Estimated by a model fitted to DFT

We ran surrogate r2SCAN+rVV10 on MgF2(100)/GeSe(001) and found that its work of separation is 0.17 J/m2.